A fitted model's guesses for possibly hypothetical materials:

We ran ML-HSE06 hybrid DFT on the (013) surface of FeF3 in Pnma (from the bulk band edges) and found that its VBM depth below vacuum is 11.9 eV.

We ran ML-r2SCAN+rVV10 on a (001) slab of BiRbSiTe₄ in P2₁/c (from the bulk band edges) and found that its VBM depth below vacuum is 4.1 eV.

When a (100) slab of NiO₇P₂Sr in P2₁/c (from the bulk band edges) is calculated with ML-r2SCAN+U, the VBM depth below vacuum is 5.9 eV.

When a (101̄4) slab of GdO₂Tl in R3̄m (from the bulk band edges) is calculated with ML-r2SCAN+rVV10, the VBM depth below vacuum is 4.3 eV.

We ran ML-r2SCAN+rVV10 on a (110) slab of Ba₃Te₅Ti in I4/mcm (from the bulk band edges) and found that its VBM depth below vacuum is 4.4 eV.

When a (311) slab of As₃Ca₂Mg₂ in C2/m (from the bulk band edges) is calculated with ML-r2SCAN meta-GGA, the VBM depth below vacuum is 3.8 eV.

When a (101̄3) slab of Ba₂NbO₆Rh in P6₃/mmc (from the bulk band edges) is calculated with ML-r2SCAN meta-GGA, the VBM depth below vacuum is 4.3 eV.

When a (100) slab of Cd₂O₄Ti in P4₃22 (from the bulk band edges) is calculated with ML-r2SCAN+rVV10, the VBM depth below vacuum is 6.0 eV.

When the (001) surface of Ra5Sb4 in Cmce (from the bulk band edges) is calculated with ML-HSE06 hybrid DFT, the VBM depth below vacuum is 2.3 eV.

When a (001) slab of BeCsSe₃Tb in Cmcm (from the bulk band edges) is calculated with ML-HSE06 hybrid DFT (remark: 4f levels left out), the VBM depth below vacuum is 5.1 eV.

When the (110) surface of Hf2CoIrSb2 in I-42d (from the bulk band edges) is calculated with ML-r2SCAN meta-GGA, the VBM depth below vacuum is 4.4 eV.

We ran ML-HSE06 hybrid DFT on a (100) slab of gallium molybdate (Ga₂Mo₃O₁₂) in Pbcn (from the bulk band edges) and found that its VBM depth below vacuum is 9.7 eV.